Product: the Rh-Pt compound Rh0.77Pt0.23
ML-estimated stiffness coefficient C12: 213 GPa